# Values estimated by a neural network for possibly hypothetical materials

With ML-r2SCAN + SOC, we obtain for Ca4Sb2Al (I-42d) an energy separation of the spin-split valence bands of 0.8 meV.
Calculations on SrNbVO6 (Cm) with ML-r2SCAN + SOC yield an energy separation of the spin-split valence bands of 0.1 meV.
With ML-r2SCAN + SOC, we obtain for O (C2221) an energy separation of the spin-split valence bands of 0.0 meV.
Calculations on CdPdH2F8 (C2/m) with ML-r2SCAN + SOC yield an energy separation of the spin-split valence bands of 0.0 meV.
Calculations on Ta2AuS5Br5 (Cm) with ML-r2SCAN + SOC yield an energy separation of the spin-split valence bands of 15.0 meV.
With ML-r2SCAN + SOC, we obtain for Cs3La(SbO4)2 (P-3m1) an energy separation of the spin-split valence bands of 0.0 meV.
With ML-r2SCAN + SOC, we obtain for CsNaLiSb (R-3m) an energy separation of the spin-split valence bands of 0.0 meV.
With ML-r2SCAN + SOC, we obtain for Cu3Sc2AlO6 (P63/mcm) an energy separation of the spin-split valence bands of 0.0 meV.
Calculations on CaBi2ZrO6 (R3) with ML-r2SCAN + SOC yield an energy separation of the spin-split valence bands of 21.0 meV.
Calculations on HfTeSe4 (C2/m) with ML-r2SCAN + SOC yield an energy separation of the spin-split valence bands of 0.0 meV.
With ML-r2SCAN + SOC, we obtain for Mg2InTaN4 (R3) an energy separation of the spin-split valence bands of 12.7 meV.
With ML-r2SCAN + SOC, we obtain for C2ON2 (P1) an energy separation of the spin-split valence bands of 0.0 meV.
Calculations on Y3SbO7 (P31m) with ML-r2SCAN + SOC yield an energy separation of the spin-split valence bands of 0.0 meV.
With ML-r2SCAN + SOC, we obtain for Ba3Ge14Te2Se9 (P31) an energy separation of the spin-split valence bands of 15.6 meV.
With ML-r2SCAN + SOC, we obtain for C14H12BrPO (P-1) an energy separation of the spin-split valence bands of 0.0 meV.
With ML-r2SCAN + SOC, we obtain for Ca6AlGa3As8 (Pnnm) an energy separation of the spin-split valence bands of 0.0 meV.
With ML-r2SCAN + SOC, we obtain for RaAg2S2 (I4/mmm) an energy separation of the spin-split valence bands of 0.0 meV.
Calculations on RbUH2Br8 (P21/c) with ML-r2SCAN + SOC yield an energy separation of the spin-split valence bands of 0.0 meV.
Calculations on Zn2CrCd2PSe8 (P1) with ML-r2SCAN + SOC yield an energy separation of the spin-split valence bands of 4.4 meV.
Calculations on TlEuMo2O8 (P-3m1) with ML-r2SCAN + SOC yield an energy separation of the spin-split valence bands of 0.0 meV.
Calculations on C5H15NO7K2 (P-1) with ML-r2SCAN + SOC yield an energy separation of the spin-split valence bands of 0.0 meV.
With ML-r2SCAN + SOC, we obtain for CaBr2 (Pnma) an energy separation of the spin-split valence bands of 0.0 meV.
With ML-r2SCAN + SOC, we obtain for NaCa3TaO6 (P1) an energy separation of the spin-split valence bands of 0.9 meV.
With ML-r2SCAN + SOC, we obtain for Rb3HCl4 (Pmmn) an energy separation of the spin-split valence bands of 0.0 meV.
Calculations on Na4RhF7 (F-43m) with ML-r2SCAN + SOC yield an energy separation of the spin-split valence bands of 0.0 meV.
Calculations on Mg6Zn4Te3Pd3Se13 (I-42m) with ML-r2SCAN + SOC yield an energy separation of the spin-split valence bands of 0.4 meV.
Calculations on C10H22O4SeSn2 (P-1) with ML-r2SCAN + SOC yield an energy separation of the spin-split valence bands of 0.0 meV.
With ML-r2SCAN + SOC, we obtain for KNaV3Sb3O16 (Pna21) an energy separation of the spin-split valence bands of 0.0 meV.
With ML-r2SCAN + SOC, we obtain for AgAlGe2S6 (C2/c) an energy separation of the spin-split valence bands of 0.0 meV.
Calculations on C13H15HfO4 (P-1) with ML-r2SCAN + SOC yield an energy separation of the spin-split valence bands of 0.0 meV.
With ML-r2SCAN + SOC, we obtain for C8H22S6N2Pb (P21/c) an energy separation of the spin-split valence bands of 0.0 meV.
With ML-r2SCAN + SOC, we obtain for TlBe2AlCl4 (P1) an energy separation of the spin-split valence bands of 5.4 meV.